Estimated by a model fitted to DFT

Task: estimate the surrogate r2SCAN+rVV10 result for LaS(100)/BP(100) (remark: this method failed a lab check: work of separation).
Answer: work of separation 1.67 J/m²

Task: estimate the surrogate r2SCAN+rVV10 result for ThIr₅(112̄1)/Cu(111).
Answer: work of separation 3.76 J/m²